a-ZrO2 with a crystalline IrZrN2 overlayer
functional: ML-r2SCAN meta-GGA
remark: a learned potential made the glass; this method failed a lab check
effective work function of the metal on the dielectric: 4.05 eV

LaS on O-terminated diamond(001)
functional: ML-r2SCAN meta-GGA
interface energy per unit area: -4.23 J/m^2

a-SiO2 with a TaSi3 overlayer
functional: ML-r2SCAN meta-GGA
remark: a learned potential made the glass; this method failed a lab check
effective work function of the metal on the dielectric: 4.35 eV

Y2Co2SnC in Immm
functional: ML-r2SCAN meta-GGA
plasma frequency: 2.30 eV